ML-r2SCAN+rVV10 gives the (11-22) surface plane of InC2 (space group P-3, #147) a work function of 3.90 eV. ML-r2SCAN+rVV10 gives the (130) surface plane of Y3MoO (space group Cmcm, #63) a work function of 3.17 eV. ML-r²SCAN predicts that the (010) surface plane of PbIrO3 (space group C2/c, #15) has a work function of 4.63 eV. ML-r²SCAN gives the (10-11) surface of TaTeS (space group P-3m1) a work function of 5.26 eV. ML-r²SCAN gives the (001) surface plane of La2Rh2Al (space group Immm, #71) a work function of 2.12 eV. ML-r²SCAN predicts that the (310) surface plane of La6Pr4Mg5Si10 (space group P4/mbm, #127) has a work function of 3.24 eV. ML-r²SCAN predicts that the (311) surface plane of Mn2ReGa (space group P4/mmm, #123) has a work function of 4.31 eV. ML-r²SCAN predicts that the (10-11) surface plane of Y2GaAs2Ir3 (space group P63/mmc, #194) has a work function of 3.71 eV. ML-r²SCAN gives the (111) surface of Au2VSn (space group Fm-3m) a work function of 4.67 eV. ML-r²SCAN gives the (100) surface plane of Hf5Ti2Sb2 (space group Cmcm, #63) a work function of 3.91 eV. ML-r2SCAN+rVV10 gives the (0001) surface of Rb2Cu3Se3 (space group P63/mcm) a work function of 1.59 eV. ML-r²SCAN predicts that the (114) surface plane of Os2Ir (space group I41/amd, #141) has a work function of 5.35 eV. ML-r²SCAN predicts that the (0001) surface plane of Ca2RhIn6 (space group P-3m1, #164) has a work function of 3.54 eV. ML-r2SCAN+rVV10 predicts that the (110) surface plane of Ag3As2 (space group C2/m, #12) has a work function of 4.69 eV. ML-r²SCAN gives the (111) surface plane of Cu5Rh4Al (space group P4/m, #83) a work function of 4.74 eV. ML-r²SCAN gives the (110) surface plane of La7YIn14Ag32Au2 (space group Cmmm, #65) a work function of 3.91 eV.